At the ML-r2SCAN+rVV10 level, ZnCaCdP2 (space group Cmc21) (remark: without LO-TO splitting) shows a highest-frequency Γ mode without LO–TO splitting of 317 cm^-1. According to ML-GW (G₀W₀@r2SCAN), orthorhombic Be₄As₂Te (space group Ima2) has a predicted energy gap of 1.73 eV. At the ML-r²SCAN level, triclinic Rb₄Li₂Sc₃IO₇ (space group P1̄) shows a high-frequency dielectric constant ε∞ (r2SCAN) of 3.15. At the ML-r2SCAN+rVV10 level, a-Pb₀.₄₈Te₀.₂₃Se₀.₂₉ (remark: a learned potential made the glass) shows a formation energy of -0.33 eV atom⁻¹. According to ML-r²SCAN, a (111̄)-oriented surface of monoclinic Ca₇HgZn₁₆S₂₄ (space group Pm) has a surface energy of 0.51 J/m^2. According to ML-r2SCAN+U and PBEsol+U, MgFeF6 (space group P-1) has an optical permittivity ε_opt of 3.02. At the ML-r2SCAN, quasi-harmonic to first order level, rhombohedral AuTa₁₄C₇S₁₄ (space group R3̄) shows a mean linear thermal expansion coefficient at 300 K from r2SCAN of 9.9 ppm/°C. At the ML-r2SCAN with HSE06's shift level, amorphous Ta60N40 oxide (remark: a learned potential made the glass; this method failed a lab check) shows a predicted optical gap E_opt from Tauc extrapolation of 4.12 eV. According to ML-HSE06, the S_Hg defect in trigonal ordered HgSe₀.₅S₀.₅ (space group P3m1) (remark: further charges may be stable) has a transition level ε(+/0) measured from the VBM of 0.15 eV. At the ML-HSE06 + SOC level, InAs0.5625P0.4375/In0.5Al0.25Ga0.25As on AlP(001) (remark: this method failed a lab check) shows a hole barrier from InAs₀.₅₆₂₅P₀.₄₃₇₅ into In₀.₅Al₀.₂₅Ga₀.₂₅As of 0.07 eV. According to ML-r2SCAN+U, Ba4Sr2AlFeF17 (space group Ama2) has an average electron effective mass of 13.0 m_0. At the ML model of a dielectric-dependent hybrid + SOC level, the interface of β-(Al₀.₁₂₅Ga₀.₈₇₅)₂O₃ with β-Al₀.₅In₀.₅GaO₃, pseudomorphic on β-Al₀.₅Ga₁.₅O₃(010) (remark: this method failed a lab check) shows a hole barrier from β-Al₀.₂₅Ga₁.₇₅O₃ into β-Al₀.₅In₀.₅GaO₃ of -0.23 eV. According to ML-r²SCAN, Zr₀.₇₄Ca₀.₁₃B₀.₁₃ metallic glass (remark: a learned potential made the glass; the modulus is about 15% above a fully relaxed glass's) has a Young's modulus E of 57 GPa. According to ML-r2SCAN+rVV10, tetragonal La₄Pd₃Te (space group I4/mmm) has a plasma energy of 3.23 eV. At the ML-r2SCAN+rVV10 level, amorphous Al69Nb22Hf9 oxynitride with 7% N (remark: a learned potential made the glass) shows a ρ of 4.42 g/cm³. According to ML-LDA, cubic Al₄AsS₈ (space group F4̄3m) has a predicted energy gap of 0.00 eV. According to ML-GW (G₀W₀@r2SCAN), monoclinic Sr₃CsHBrF₃ (space group C2/c) has a predicted energy gap of 2.99 eV. According to ML-r²SCAN, HfAl3 (space group Pm-3m) has an electrical resistivity at 300 K of 8.0 uOhm cm. At the ML-r²SCAN level, hexagonal Ti₃Cu₃Ga₂ (space group P6₃) shows a predicted energy gap of 0.00 eV. According to ML-r2SCAN with HSE06's shift, a-Al₀.₆₈Ta₀.₃₂O₁.₈₂ (remark: a learned potential made the glass; this method failed a lab check) has a predicted optical gap E_opt from Tauc extrapolation of 4.98 eV. According to ML-r2SCAN+rVV10, P63/mmc Mg(0001) on P42/mnm GeO2(100) (remark: this method failed a lab check) has a work of separation of 2.65 J/m^2. According to ML-HSE06, a-Ga₀.₂₁Se₀.₇₉ (remark: a learned potential made the glass) has a predicted electronic band gap ignoring tail states of 1.84 eV. At the ML-GW (G₀W₀@r2SCAN) level, monoclinic BaAsO₃ (space group P2₁/c) shows a predicted energy gap of 6.72 eV. At the ML-r2SCAN+rVV10 level, orthorhombic K₂CaCl₄ (space group Pbam) shows an average electron effective mass of 0.50 m_0. At the ML-r²SCAN level, Ba2AgO4 (space group I4/mmm) shows a predicted energy gap of 0.00 eV. At the ML-r²SCAN level, a (113)-oriented surface of tetragonal Pd₄LiTh₃ (space group P4/mmm) shows a surface energy of 1.18 J/m^2. At the ML-r²SCAN level, Fe₀.₆Zr₀.₁₈Co₀.₀₅Si₀.₁₇ metallic glass (remark: a learned potential made the glass; the modulus is about 15% above a fully relaxed glass's) shows a Young's modulus E of 136 GPa. According to ML-r2SCAN+rVV10, Fe(110) on Ti2N(101) (anti-rutile structure) (remark: this method failed a lab check) has a work of separation of 3.45 J/m^2. At the ML-r²SCAN level, the neutral v_Ti defect in cubic ZrTiMoIr (space group F4̄3m) (Ti-rich conditions) shows a defect formation enthalpy ΔHf of 3.35 eV. According to ML-r²SCAN, the a-SiO₂/a-HfO₂ interface with Cs–Hg oxide interlayer (cation ratio 50:50) (remark: a learned potential made the glass; this method failed a lab check; the HfO2 is largely crystalline) has a threshold voltage shift ΔVth of -1.664 V. At the ML-r2SCAN+U level, monoclinic SnSO₄ (space group P2₁/c) shows an average electron effective mass of 1.05 m_0. According to ML-r2SCAN+rVV10 with HSE06 band edges, monolayer HfS2 on Ta2Se (remark: this method failed a lab check) has an electron Schottky barrier of 0.23 eV.